Rough figures, taken from calculations and perturbed at random

compound  system  theory  remark  result
polar orthorhombic HfO2  Si replacing a Hf atom paired with Ti in place of one Hf atom  approximate HSE06  Si_Hf–Ti_Hf(-4) may not be converged  binding energy of the pair in charge state -4 -0.29 eV
wurtzite GaN  S_N-N_i pair  approximate HSE06  S_N–N_i(+4) has rearranged away from the named sites; S_N–N_i(+4) may not be converged  pair binding energy (S_N(+1) + N_i(+3) → S_N–N_i(+4)) -2.17 eV
4H-SiC  nearest-neighbor pair of a V_Si vacancy and titanium in place of one silicon atom  approximate HSE06  Ti_Si–v_Si(0) can rearrange into a lower defect; Ti_Si–v_Si can rearrange into a lower defect; v_Si can rearrange into a lower defect  association energy for Ti_Si(0) + v_Si(0) → Ti_Si–v_Si(0) 0.21 eV